Machine-learning estimates, not calculations

formula, theory, remark, ideal work of separation [J m-2]
InBi(001) (P4/nmm)/TmOI(001) (P4/nmm) stack, ML-predicted r2SCAN+rVV10, this method failed a lab check: work of separation, 0.21
Fd-3m PrMg2(110) on Fm-3m YPo(100), ML-predicted r2SCAN+rVV10, -, 1.28
B₁₃C₂(011̄2) (R3̄m)/Cr₃C₂(001) (Pnma) stack, ML-predicted r2SCAN+rVV10, -, 5.33
Al(111) (Fm3̄m)/TmIn₃(111) (Pm3̄m) stack, ML-predicted r2SCAN+rVV10, -, 1.58
Nb(110) on an YTaO₄(010) substrate, ML-predicted r2SCAN+rVV10, this method failed a lab check: a work of adhesion's change between two substrates, 1.53
Zr₉S₂(001) (I4₁/amd)/Pd₄S(001) (P4̄2₁c) stack, ML-predicted r2SCAN+rVV10, -, 5.13
Al(111) (Fm3̄m)/MnO₂(110) (P4₂/mnm) stack, ML-predicted r2SCAN+rVV10, this method failed a lab check: work of separation, 2.5
Ga(010) on a HfN(001) substrate, ML-predicted r2SCAN+rVV10, "this method has passed no lab check, and failed one on pairs that react", 2.11
Pnma Li3PO4(110) on Pbcm CaNb2O4(010), ML-predicted r2SCAN+rVV10, -, 1.51
Sr(101̄1) (P6₃/mmc)/HfO₂(101̄) (P2₁/c) stack, ML-predicted r2SCAN+rVV10, this method failed a lab check: work of separation, 1.37
Co₂MnGa(110) (Fm3̄m)/TaS₂(0001) (P6₃/mmc) stack, ML-predicted r2SCAN+rVV10, -, 1.7
Na(110) (Im3̄m)/Hf(101̄0) (P6₃/mmc) stack, ML-predicted r2SCAN+rVV10, -, 1.2